At the ML-DFT (r2SCAN) level, rhombohedral Ti4PNb2O2N5 [R-3m] shows a density of 5.34 g/cm³.
According to ML-DFT (r2SCAN), orthorhombic Sc4HgAl3 [Imm2] has an elastic constant (C11) of 130 GPa.